| crystal | symmetry | case | theory | result |
|---|---|---|---|---|
| Ca2InTaN4 | P-1 | - | ML-DFT (r2SCAN) | effective hole mass 2.0 m₀ |
| Rb2Si3 | Fmmm, no. 69 | - | ML-r2SCAN+rVV10 | effective hole mass 0.8 m₀ |
| wurtz-stannite Li2CdSnS4 | - | - | ML-DFT (r2SCAN) | effective hole mass 1.5 m₀ |
| Ca5AsPO2 | Ima2, no. 46 | - | ML-r2SCAN+rVV10 | effective hole mass 0.5 m₀ |
| K2Ti6O13 | C2/m, no. 12 | carriers: holes | ML-HSE06 with spin-orbit coupling where it matters, averaged at 300 K, over all directions | average hole effective mass (HSE06) 7 m₀ |
| CaMnCr4O8 | F-43m, no. 216 | - | ML-r2SCAN+U | effective hole mass 7 m₀ |
| Tb2Ge2O7 | P1, no. 1 | - | ML-r2SCAN+rVV10 | effective hole mass 7 m₀ |
| CuNi3MoW3O16 | P2_1/m, no. 11 | - | ML-r2SCAN+rVV10 | effective hole mass 8 m₀ |
| Ca2AlHgSb2F15 | P6_3mc, no. 186 | - | ML-r2SCAN+rVV10 | effective hole mass 8 m₀ |
| SbTa3O9 | P1, no. 1 | - | ML-DFT (r2SCAN) | effective hole mass 4 m₀ |
| Hg2Te7Br6 | Pnnm, no. 58 | - | ML-r2SCAN+rVV10 | effective hole mass 1.5 m₀ |
| Ba3Sb2Te6 | I4_1/a, no. 88 | - | ML-r2SCAN+rVV10 | effective hole mass 1.2 m₀ |